# Predictions of a model fitted to DFT for known or invented materials (not first-principles results)

[ML-r2SCAN meta-GGA] K4PaTa3O12 (space group Im-3m, cubic), (310) surface plane: ionization potential = 5.0 eV
[ML-r2SCAN+U+rVV10] Cu3(AcO3)2 (space group I-4, tetragonal), (110) surface plane: ionization potential = 4.5 eV
[ML-r2SCAN+rVV10] K6LiTm14As7S14 (space group R-3, rhombohedral), (11-26) surface plane (remark: 4f levels left out): ionization potential = 4.1 eV
[ML-r2SCAN+rVV10] Ca2GaSbS5 (space group Pnma, orthorhombic), (011) surface plane: ionization potential = 5.3 eV